Surrogate-model predictions

baddeleyite-type HfO2, Te in place of one O atom beside La in place of one Hf atom by ML-HSE06 → binding energy associated with La_Hf(-1) + Te_O(-2) → La_Hf–Te_O(-3) 0.45 eV